Estimated by a model fitted to DFT

Task: estimate the ML-estimated r2SCAN+rVV10 result for the orthorhombic Ni₂Ge(100)/α-Ti₃AlC₂(0001) interface.
Answer: W_sep 4.14 J/m2

Q: What does ML-estimated r2SCAN+rVV10 give for the hexagonal MoS₂(0001)/hexagonal Sc₂O₂S(0001) interface?
A: The W_sep is 0.3 J/m2.

Task: estimate the ML-estimated r2SCAN+rVV10 result for the cubic MgPd(111)/hexagonal BaAgP(0001) interface (remark: this method failed a lab check: work of separation).
Answer: W_sep 1.05 J/m2

Task: estimate the ML-estimated r2SCAN+rVV10 result for the orthorhombic AuSn₄(001)/trigonal Co₂AlSi₂(112̄0) interface.
Answer: W_sep 1.76 J/m2

Task: estimate the ML-estimated r2SCAN+rVV10 result for the rock-salt GdSb(100)/cubic LaS(100) interface.
Answer: W_sep 1.23 J/m2

Q: What does ML-estimated r2SCAN+rVV10 give for P6/mmm TaB2(10-12) on F-43m BP(100) (remark: this method failed a lab check: work of separation)?
A: The W_sep is 3.56 J/m2.

Task: estimate the ML-estimated r2SCAN+rVV10 result for the cubic LaPt₂(110)/γ-Sr₂GeSe₄(100) interface (remark: this method failed a lab check: work of separation).
Answer: W_sep 1.54 J/m2

Q: What does ML-estimated r2SCAN+rVV10 give for the TiSi₂(001) [Cmcm]/cubic Ge(111) interface (remark: this method failed a lab check: work of separation)?
A: The W_sep is 1.84 J/m2.

Task: estimate the ML-estimated r2SCAN+rVV10 result for the ZrSi2-type HfGe₂(021)/hexagonal AlN(101̄0) interface (remark: this method failed a lab check: work of separation).
Answer: W_sep 1.31 J/m2

Q: What does ML-estimated r2SCAN+rVV10 give for the triclinic Te₃SeO₈(001)/cubic RuSi(110) interface?
A: The W_sep is 2.13 J/m2.

Q: What does ML-estimated r2SCAN+rVV10 give for the bcc V(100)/cubic InSb(110) interface (remark: this method failed a lab check: work of separation)?
A: The W_sep is 2.28 J/m2.

Task: estimate the ML-estimated r2SCAN+rVV10 result for Pm-3m ZrRu(110) on I4/mmm Th2N2Te(103) (remark: this method failed a lab check: work of separation).
Answer: W_sep 2.14 J/m2

Q: What does ML-estimated r2SCAN+rVV10 give for the α-MoB(001)/orthorhombic Ag₃PS₄(100) interface (remark: this method failed a lab check: work of separation)?
A: The W_sep is 1.33 J/m2.

Q: What does ML-estimated r2SCAN+rVV10 give for Pm-3m MgPd(100) on Fm-3m Tl2PtCl6(100) (remark: this method failed a lab check: work of separation)?
A: The W_sep is 1.48 J/m2.

Task: estimate the ML-estimated r2SCAN+rVV10 result for the cubic Tl₂PtCl₆(100)/cubic Xe(100) interface.
Answer: W_sep 0.1 J/m2

Q: What does ML-estimated r2SCAN+rVV10 give for P6222 TaGe2(0001) on Pm-3m NdB6(111)?
A: The W_sep is 2.22 J/m2.

Task: estimate the ML-estimated r2SCAN+rVV10 result for the TaN(101̄1) [P6̄m2]/fcc Ag(100) interface.
Answer: W_sep 2.88 J/m2

Q: What does ML-estimated r2SCAN+rVV10 give for the rock-salt NaH(100)/aragonite-type NdBO₃(101) interface?
A: The W_sep is 0.56 J/m2.

Task: estimate the ML-estimated r2SCAN+rVV10 result for the hexagonal Tm(0001)/bcc W(111) interface.
Answer: W_sep 4.01 J/m2

Q: What does ML-estimated r2SCAN+rVV10 give for the δ-Ni₂Si(001)/hexagonal Ni₃N(112̄1) interface?
A: The W_sep is 3.93 J/m2.

Q: What does ML-estimated r2SCAN+rVV10 give for the rhombohedral PtTe(0001)/cubic LaSb(100) interface?
A: The W_sep is 0.73 J/m2.

Q: What does ML-estimated r2SCAN+rVV10 give for I4/mcm W5Si3(100) on Fm-3m PbS(100) (remark: this method failed a lab check: work of separation)?
A: The W_sep is 1.48 J/m2.

Q: What does ML-estimated r2SCAN+rVV10 give for I4/mcm Ta5Si3(110) on P63/mmc Ru(0001)?
A: The W_sep is 4.98 J/m2.

Task: estimate the ML-estimated r2SCAN+rVV10 result for the cubic YH₂(111)/orthorhombic MoP₂(010) interface.
Answer: W_sep 1.99 J/m2